Er3(SeO3)4Br [P6_3mc]
functional: ML-DFT-r2SCAN
electron effective mass: 5.6 electron masses

Mg3ZnTe4 [P3m1]
functional: ML-r2SCAN+rVV10
electron effective mass: 0.195 electron masses

Li3AsH4PdCl6 [P-4m2]
functional: ML-DFT-r2SCAN
electron effective mass: 1.01 electron masses

Sr6BiSb2As [P2_1/c]
functional: ML-r2SCAN+rVV10
electron effective mass: 0.188 electron masses

YSF [Cmcm]
functional: ML-DFT-r2SCAN
electron effective mass: 0.87 electron masses

Cs3Sn2Br7 [I4/mmm]
functional: ML-r2SCAN+rVV10
electron effective mass: 0.249 electron masses

tantalum pentabromide [C2/m]
functional: ML-r2SCAN+rVV10
electron effective mass: 2.20 electron masses

Na2Zn7Sn2As8 [I-42d]
functional: ML-DFT-r2SCAN
electron effective mass: 0.076 electron masses

Pb2GeBr6 [P-31m]
functional: ML-r2SCAN+rVV10
electron effective mass: 0.45 electron masses

AsS24Cl3 [R3m]
functional: ML-r2SCAN+rVV10
electron effective mass: 2.17 electron masses

Rb3Tl3MnBr8 [R-3m]
functional: ML-r2SCAN+rVV10
electron effective mass: 0.61 electron masses

V2Cu2TeSeF2 [P4mm]
functional: ML-DFT-r2SCAN
electron effective mass: 1.21 electron masses